According to ML-DFT (r2SCAN), Nb4SiN3 (P63/mmc) has a lowest plasma frequency of 3.8 eV.
At the ML-DFT (r2SCAN) level, Mg13GeO12 (P63/mmc) shows a lowest plasma frequency of 0.0 eV.
At the ML-DFT (r2SCAN) level, PdMgSi (P4/nmm) shows a lowest plasma frequency of 5.2 eV.
According to ML-DFT (r2SCAN), PtNi3Ca2Sb4 (P-4m2) has a lowest plasma frequency of 3.4 eV.
According to ML-DFT (r2SCAN), WMo5 (Cmmm) has a lowest plasma frequency of 7.7 eV.
According to ML-DFT (r2SCAN), Ni3Pt2Sc2 (C2/m) has a lowest plasma frequency of 3.0 eV.
At the ML-DFT (r2SCAN) level, RhPtCoFe6 (P3221) shows a lowest plasma frequency of 4.9 eV.
According to ML-DFT (r2SCAN), Sc3Nb3Si2Ni2Ge2 (Pmc21) has a lowest plasma frequency of 1.4 eV.
According to ML-DFT (r2SCAN), AlFeHf (Pnma) has a lowest plasma frequency of 1.9 eV.
According to ML-DFT (r2SCAN), Np3V6As5Pt (Pm) has a lowest plasma frequency of 0.9 eV.
According to ML-r2SCAN+rVV10, Sc6AgBi2Te3 (C2/m) has a lowest plasma frequency of 2.0 eV.
At the ML-r2SCAN+rVV10 level, Rh2Pt2ScBa (P-3m1) shows a lowest plasma frequency of 1.6 eV.
At the ML-DFT (r2SCAN) level, Sc4P2AsSe (P2/m) shows a lowest plasma frequency of 3.8 eV.
At the ML-DFT (r2SCAN) level, In2Sc3Pd3 (Pmmm) shows a lowest plasma frequency of 3.5 eV.
According to ML-DFT (r2SCAN), SnInZn2 (P4/mmm) has a lowest plasma frequency of 9.2 eV.
At the ML-DFT (r2SCAN) level, NiScBN (P4/nmm) shows a lowest plasma frequency of 4.3 eV.
At the ML-r2SCAN+rVV10 level, GaYCa2Sb (Pm) shows a lowest plasma frequency of 0.9 eV.
According to ML-DFT (r2SCAN), CuRh9Ta2 (P4/mmm) has a lowest plasma frequency of 4.0 eV.
According to ML-DFT (r2SCAN), Cu5Fe2Sc4 (P2/m) has a lowest plasma frequency of 2.6 eV.
According to ML-DFT (r2SCAN), In4YBa3 (P4/mmm) has a lowest plasma frequency of 2.6 eV.
At the ML-DFT (r2SCAN) level, Sn10Sc2Th2C (P3m1) shows a lowest plasma frequency of 2.1 eV.
At the ML-DFT (r2SCAN) level, Sc8Zn6B5Ir12Pt2 (P4/nmm) shows a lowest plasma frequency of 1.9 eV.
According to ML-DFT (r2SCAN), GaPt9Ag2 (P4/mmm) has a lowest plasma frequency of 4.5 eV.
At the ML-DFT (r2SCAN) level, Bi2Pd7Y (C2) shows a lowest plasma frequency of 3.1 eV.